Crystal; Method; Remark; W_sep [J/m²]
Pnma CaTiO3(010) on Fm-3m MgSe(100), fit 2; ML-r²SCAN+rVV10; this method failed a lab check; 1.16
Cm InGa3N4(010) [wurtzite (11-20)] on F-43m InP(100), fit 2; ML-r²SCAN+rVV10; this method failed a lab check; 1.67
Fm-3m Xe(111) on I-42d ZnCN2(110); ML-r²SCAN+rVV10; this method failed a lab check; 0.17
Fm-3m LaBi(100) on I-42d CdGeAs2(110); ML-r²SCAN+rVV10; this method failed a lab check; 0.73